Surrogate-model predictions

Task: estimate the ML-HSE06 result for a complex of a S_O substitution and Y in place of one Hf atom in monoclinic HfO2.
Answer: charge-conserving binding energy for S_O(-1) + Y_Hf(-1) → S_O–Y_Hf(-2) 0.11 eV